Y$_{2}$MnNiO$_{8}$ in P-1, no. 2 | ML-r2SCAN+U | hole mass: 3.3 m_0
C8H14O6 in P21, neutral O vacancy, O-rich | ML-r²SCAN | formation energy: 2.79 eV
Bi2Te2Se in R-3m, interstitial Al | an ML model of the study of a defect (r2SCAN+rVV10, against HSE06's band edges) (remark: further charges may be stable) | defect formation energy at mid-gap under the most favorable growth conditions: 0.84 eV
InGaP (In content 18.75%)/AlGaAs (Al content 62.5%) on a (110) GaAs substrate | ML-HSE06 with spin–orbit coupling (remark: this method failed a lab check) | valence band discontinuity ΔE$_{v}$ (positive if higher in In$_{0.1875}$Ga$_{0.8125}$P): -0.04 eV
MoSe$_{2}$ monolayer/a-Sc$_{0.9}$Sn$_{0.1}$O$_{1.55}$ interface | ML-r2SCAN with hybrid band edges (remark: a learned potential made the glass; this method failed a lab check) | electron barrier height: 2.03 eV
Tl$_{3}$Pb$_{2}$ThSe$_{6}$ in P-1, no. 2 | ML-r2SCAN+rVV10 | hole mass: 0.54 m_0
NaMgAs(001) on top of Zn$_{2}$SnO$_{4}$(001) [spinel (100)] | ML-r2SCAN+rVV10 (remark: this method failed a lab check) | interface separation energy: 1.17 J/m²
Ta$_{2}$N(10-10)/SrTe(100) Schottky contact | ML-r2SCAN+rVV10 with HSE06 band edges (remark: this method failed a lab check) | n-type barrier height: 0.47 eV